Estimates for ideal, clean interfaces

ML-predicted r2SCAN+rVV10 run on tetragonal VNi₃(112) deposited on cubic Pt(100) finished: interfacial work of separation = 5.01 J/m²
ML-predicted r2SCAN+rVV10 run on orthorhombic TiSi(001) deposited on orthorhombic Co₂Si(001) finished: interfacial work of separation = 3.42 J/m²
ML-predicted r2SCAN+rVV10 run on Pd(001) on a TaN(101̄1) (ε-TaN structure) substrate (remark: this method has passed no lab check, and failed one on pairs that react) finished: interfacial work of separation = 3.63 J/m²
ML-predicted r2SCAN+rVV10 run on Pa-3 PtP2(110) on Pnma Sb2Se3(100) finished: interfacial work of separation = 0.76 J/m²
ML-predicted r2SCAN+rVV10 run on cubic Au(100) deposited on cubic ErSb(100) finished: interfacial work of separation = 1.78 J/m²
ML-predicted r2SCAN+rVV10 run on cubic Pd₃Sn(111) deposited on cubic CuBr(110) (remark: this method failed a lab check: work of separation) finished: interfacial work of separation = 0.88 J/m²
ML-predicted r2SCAN+rVV10 run on tetragonal ZnSnAs₂(110) deposited on cubic K₂SnCl₆(110) finished: interfacial work of separation = 0.25 J/m²
ML-predicted r2SCAN+rVV10 run on Pm-3m HoHg(100) on P-1 HfZrO4(001) [baddeleyite (001)] (remark: this method failed a lab check: work of separation) finished: interfacial work of separation = 2.92 J/m²
ML-predicted r2SCAN+rVV10 run on Fm-3m ZrO2(110) on P-3m1 Ba3MgNb2O9(11-20) finished: interfacial work of separation = 1.72 J/m²
ML-predicted r2SCAN+rVV10 run on hexagonal Co(101̄0) deposited on cubic V₃Ge(100) finished: interfacial work of separation = 4.08 J/m²
ML-predicted r2SCAN+rVV10 run on Al(111) on a Hf-terminated SrHfO₃(101) (orthorhombic perovskite type) substrate (remark: this method failed a lab check: a work of adhesion's change between two substrates) finished: interfacial work of separation = 1.31 J/m²
ML-predicted r2SCAN+rVV10 run on cubic LaSe(100) deposited on orthorhombic NiB(010) finished: interfacial work of separation = 2.02 J/m²
ML-predicted r2SCAN+rVV10 run on cubic Pt(100) deposited on tetragonal ZnSnP₂(100) (remark: this method failed a lab check: work of separation) finished: interfacial work of separation = 3.27 J/m²
ML-predicted r2SCAN+rVV10 run on cubic Na(110) deposited on tetragonal SrGa₄(103) finished: interfacial work of separation = 0.93 J/m²
ML-predicted r2SCAN+rVV10 run on F-43m ZnS(111)A on Pnma GaO2H(100) finished: interfacial work of separation = 0.38 J/m²
ML-predicted r2SCAN+rVV10 run on tetragonal MoO₂(001) deposited on cubic PdGa(100) finished: interfacial work of separation = 1.67 J/m²
ML-predicted r2SCAN+rVV10 run on hexagonal Nb₂GaC(0001) deposited on cubic HoHg(110) finished: interfacial work of separation = 3.35 J/m²
ML-predicted r2SCAN+rVV10 run on cubic PbF₂(111) deposited on rhombohedral NiCl₂(0001) finished: interfacial work of separation = 0.26 J/m²
ML-predicted r2SCAN+rVV10 run on triclinic HfZrO₄(101) [baddeleyite (-101)] deposited on monoclinic Ba₃P₁₄(010) finished: interfacial work of separation = 0.77 J/m²
ML-predicted r2SCAN+rVV10 run on tetragonal IrO₂(110) deposited on orthorhombic LiC(011) (remark: this method failed a lab check: work of separation) finished: interfacial work of separation = 1.97 J/m²
ML-predicted r2SCAN+rVV10 run on orthorhombic Nb₃B₄(001) deposited on monoclinic Sc₂Si₂O₇(010) (remark: this method failed a lab check: work of separation) finished: interfacial work of separation = 1.82 J/m²
ML-predicted r2SCAN+rVV10 run on cubic YSb(100) deposited on orthorhombic YGe(001) finished: interfacial work of separation = 1.07 J/m²
ML-predicted r2SCAN+rVV10 run on Pm-3m TiTc(100) on C2/m Sc2Si2O7(010) (remark: this method failed a lab check: work of separation) finished: interfacial work of separation = 1.68 J/m²
ML-predicted r2SCAN+rVV10 run on orthorhombic Cr₃C(010) deposited on orthorhombic Cr₃C₂(001) finished: interfacial work of separation = 5.9 J/m²
ML-predicted r2SCAN+rVV10 run on cubic Li(100) deposited on hexagonal Mg(0001) finished: interfacial work of separation = 1.02 J/m²
ML-predicted r2SCAN+rVV10 run on cubic Co₂MnSi(111) deposited on monoclinic CuAl(001) finished: interfacial work of separation = 4.05 J/m²
ML-predicted r2SCAN+rVV10 run on monoclinic TaSb₂(001) deposited on tetragonal MgF₂(100) (remark: this method failed a lab check: work of separation) finished: interfacial work of separation = 0.61 J/m²
ML-predicted r2SCAN+rVV10 run on cubic NbIr₃(110) deposited on monoclinic Ni₅Ge₃(110) finished: interfacial work of separation = 4.32 J/m²
ML-predicted r2SCAN+rVV10 run on orthorhombic ZrPtGe(001) deposited on monoclinic BiO₂(111) (remark: this method failed a lab check: work of separation) finished: interfacial work of separation = 4.36 J/m²
ML-predicted r2SCAN+rVV10 run on cubic NiAl(110) deposited on tetragonal WB(001) finished: interfacial work of separation = 3.89 J/m²
ML-predicted r2SCAN+rVV10 run on P63/mmc Dy(10-10) on Pnma SrNbO3(010) finished: interfacial work of separation = 2.74 J/m²
ML-predicted r2SCAN+rVV10 run on cubic Cs(110) deposited on hexagonal NbAu₂(112̄0) finished: interfacial work of separation = 1.21 J/m²